Surrogate-model predictions

crystal; functional; remark; work of separation [J/m²]
anti-CdI2-type Nb2C(01−11) with a Bi(0001) overlayer; surrogate r2SCAN+rVV10; this method has passed no lab check, and failed one on pairs that react; 1.51